Compound	Space group	Functional	Result
CuPBr	R-3m, #166	ML-r2SCAN+rVV10 shifted to the HSE06 gap	refractive index along the c axis at 589 nm 3.02
KCoRhO3	Pmm2, #25	ML-r2SCAN	maximum spin moment within an atomic sphere 2.34 μB